Estimates, from a fitted model

compound | ML-estimated band gap [eV]
La0.89Y0.11H3 2.02
Na3BAs2 1.90
RbK3Sb6S12 1.94
Li6CoBr8 3.52
K2SnI5.19Br0.81 1.48
SnF0.6Cl1.4 4.02
NaMgTePO7 5.06
Sr3BPS7 3.15
Sn0.7Ge0.3Se 0.92
Y0.1In0.9Se 1.11
YAgHfS3.25Se0.75 1.79
TaCd2N3 1.94
Ge0.2Ga0.8Se 1.93
GdFe(SbO4)2 2.54
LuH2ClO0.6S1.4 3.95
WNa3BrO4 [#129] 4.79
CuSbPbS1.8Se1.2 1.04
Ca3SbAs 1.29
Tl2SnAs1.9Pr0.1Se6 1.11
Ni3SF12 5.01
Zn0.9Sn1.1N2 1.33
Zn0.44Mn0.56Te 2.00
KEuSiSe4 [#4] 1.44
KVSnS4 1.20